These calculated values have been blurred a little, so none is exact.

Estimated upper bound on the migration barrier (within the (1 0 0) plane) for zirconium interstitial migration in orthorhombic disilicon dinitride oxide (2+ charge state, unpaired electrons: 2) (approximate r²SCAN): about 4.12 eV.
Turning to manganese interstitial migration in ordered ferroelectric hafnium zirconate (3+ charge state, unpaired electrons: 4), the approximate r²SCAN upper bound on the migration barrier (within the (0 1 0) plane) amounts to about 2.43 eV.
Applied to tin interstitial migration in rhombohedral yttrium oxide fluoride (neutral charge state) (remark: The r2SCAN search in the smaller supercell gave a path whose top lies 0.5 eV above this path's highest saddle in that same cell; In r2SCAN another form that isn't compact lies up to 0.6 eV below the one that the barrier counts from; In r2SCAN the search met a form with two or more host atoms on other elements' sites, 2.4 eV under the path's top; The lowest form's or the saddle's largest moves, in the smaller cell and then in HSE06, add up to over 0.8 Å, so HSE06's value is less sure), approximate r²SCAN gives the upper bound on the migration barrier (in all three dimensions) as about 2.28 eV.
Evaluating the upper bound on the migration barrier (in all three dimensions) for H migration by the interstitial mechanism in Ru (P63/mmc, hcp) with approximate r²SCAN gives 0.68 eV.
The table lists the approximate r²SCAN upper bound on the migration barrier (in all three dimensions) for In migration by the interstitial mechanism in AlN (P63mc, wurtzite, charge +1) (remark: r2SCAN's barrier changed by +0.47 eV from the smaller supercell to the larger, so it may not be converged in the cell's size) as about 1.86 eV.
For Pd migration by the interstitial mechanism in ZrSiO4 (I41/amd, zircon-type, charge +2), approximate r²SCAN gives the upper bound on the migration barrier (in all three dimensions) as about 2.38 eV.
Approximate r²SCAN puts the upper bound on the migration barrier (in all three dimensions) for H migration by the interstitial mechanism in HfO2 (P21/c, monoclinic, charge -1) (remark: The r2SCAN search in the smaller supercell gave a path whose top lies 0.5 eV above this path's highest saddle in that same cell) at 2.12 eV.
In the approximate r²SCAN description of fluorine interstitial migration in α-quartz silicon(IV) oxide (1- charge state), the upper bound on the migration barrier (in all three dimensions) is 0.46 eV.
